Compound; Space group; Theory; Smallest vertical gap relative to the band gap Eg, both from DD-r2SCANH [eV]
Sr2Ca3Cd5Se10; Pmna; ML-DD-r2SCANH with spin-orbit coupling; 0.000